| compound | method | specific interfacial energy [J m-2] |
|---|---|---|
| ZrAg/AlGaN2(0001) contact | ML-r2SCAN meta-GGA | 0.48 |
| rhenium diboride/silicon(110) contact | ML-r2SCAN meta-GGA | 2.21 |
| tungsten carbide/SiGe(110) contact | ML-r2SCAN meta-GGA | 2.44 |
| Zr3In/zinc oxide (10-10) contact | ML-r2SCAN meta-GGA | -4.59 |
| YRh5 on ZnO(10-10) | ML-r2SCAN meta-GGA | -0.50 |
| Nb3Sb/4H-SiC(0001) contact | ML-r2SCAN meta-GGA | 1.84 |
| Zr2Pd/AlGaN2(10-10) contact | ML-r2SCAN meta-GGA | -0.58 |
| scandium dodecaboride/aluminum arsenide (110) contact | ML-r2SCAN meta-GGA | 1.75 |
| Yb3Ge5/cadmium selenide (000-1) contact | ML-r2SCAN meta-GGA | -0.63 |
| Pt2Ge/silicon(110) contact, with interfacial Ti | ML-r2SCAN meta-GGA | -0.70 |
| Ba on BeTe(110) | ML-r2SCAN meta-GGA | -2.89 |
| PdSn4/AlGaN2(000-1) contact | ML-r2SCAN meta-GGA | 1.71 |
| IrSn/aluminum nitride (0001) contact | ML-r2SCAN meta-GGA | 2.14 |
| Lu3Si5/cadmium selenide (10-10) contact | ML-r2SCAN meta-GGA | -0.64 |
| NiZn/aluminum antimonide (001) contact | ML-r2SCAN meta-GGA | 0.72 |
| dirhodium phosphide/zinc selenide (001) contact | ML-r2SCAN meta-GGA | 1.26 |
| YSi on InGaAs2(110) | ML-r2SCAN meta-GGA | -0.47 |
| purple plague/3C-SiC(100) contact | ML-r2SCAN meta-GGA | 1.72 |
| cobalt monosilicide/gallium phosphide (100) contact | ML-r2SCAN meta-GGA | 1.81 |
| CrB2 on ZnS(001) | ML-r2SCAN meta-GGA | 1.83 |
| ruthenium diboride/zinc oxide (0001) contact | ML-r2SCAN meta-GGA | 0.57 |
| TiGa3/aluminum arsenide (001) contact | ML-r2SCAN meta-GGA | 1.07 |
| HfW2/SiGe(110) contact | ML-r2SCAN meta-GGA | 0.39 |
| osmium diboride/boron phosphide (110) contact | ML-r2SCAN meta-GGA | 2.17 |
| Zr2Ni/H-terminated diamond(110) contact | ML-r2SCAN meta-GGA | 0.87 |
| vanadium diboride/InGaAs2(001) contact | ML-r2SCAN meta-GGA | 1.80 |
| palladium silicide/In2AsP(110) contact | ML-r2SCAN meta-GGA | 0.81 |
| ScIr/aluminum phosphide (001) contact | ML-r2SCAN meta-GGA | 0.69 |
| trimolybdenum silicide/indium phosphide (110) contact | ML-r2SCAN meta-GGA | 1.37 |
| platinum digermanide/6H-SiC(0001) contact | ML-r2SCAN meta-GGA | 1.33 |
| dititanium nitride/silicon(111) contact | ML-r2SCAN meta-GGA | 1.08 |
| Cr3Ga on SiGe(001) | ML-r2SCAN meta-GGA | 1.39 |